{"formula": "BaSnAs2O8", "sg": "C2/m", "xc": "ML-r2SCAN meta-GGA", "estimated gap slope with log volume [eV]": -2.75}
{"formula": "Si3Ag8GeTe4Se8", "sg": "Cmc21", "xc": "ML-r2SCAN meta-GGA", "r2SCAN gap without the coupling [eV]": 0.78}
{"formula": "magnesium tungsten oxide MgWO4", "sg": "P2/c", "xc": "ML-HSE06 hybrid DFT", "refractive index": 1.98}
{"formula": "zinc hafnium oxide Zn2Hf7O16", "sg": "R-3", "xc": "ML-PBE0", "density [g/cm³]": 9.4}
{"formula": "copper cobalt iron hydride CuCoFeH6", "sg": "P42nm", "xc": "ML-r2SCAN+U shifted to the HSE06 gap", "refractive index at 589 nm (across c)": 3.41}
{"formula": "antifluorite Na2O", "case": "at a temperature of 300 K", "xc": "ML-r2SCAN meta-GGA", "median speed (heat carriers) [km/s]": 3.62}
{"formula": "aragonite-type lanthanum borate (001) with a rock-salt protactinium nitride (110) overlayer", "xc": "ML-r2SCAN+rVV10", "shortest distance across [Å]": 2.32}
{"formula": "Co60B23P9Ti8 amorphous alloy", "xc": "ML-r2SCAN meta-GGA", "remark": "a learned potential made the glass", "mean coordination": 11.7}